Surrogate-model predictions

| compound | symmetry | system | functional | pairing energy for neutral pair from neutral constituents (isolated defects minus complex) [eV] |
|---|---|---|---|---|
| MgO | Fm-3m | Ti on Mg's site next to Zr on Mg's site | ML-HSE06 | 0.49 |